Estimates, from a fitted model

Table. ML-estimated band gap [eV].
K2Ga2S5 | 2.99
CsSm0.05Tm1.95Rb3Se5 | 2.50
Sn0.51Te0.35Pb0.49S0.65 | 0.59
Sr2SmInS5 | 2.81
HgGdKTe3 | 1.66
Cs1.8Rb0.2TeBr6 | 2.20
Cs3Zn0.98Pd0.02Br5 | 4.62
SnBa3As2Se8 | 1.22
Bi3In2Li3S9 | 1.37
Rb1.94K0.06Nd2Ti3O10 | 3.40
Sr0.96Ba0.04AgSbO3 | 2.73
RbI0.92Br0.08 | 5.78
LiBaB5O9 | 5.64
Cu2P2S6Sn | 2.02
RbV3Te2O12 | 2.54
Ca0.16Al1.84O3 | 7.62
BeAg2Si0.05Ge0.95S4 | 2.91
Mo3FeBaO8 (#186) | 0.99
P2S | 2.21
Li2SrSiS4 | 4.34
Cu0.645Ga0.615Ge0.361Sn0.019S2 | 2.26
YBaClO2 | 5.43
Ho10Se14O | 1.93
Cs2Ti0.94Sn0.06Cl6 | 2.47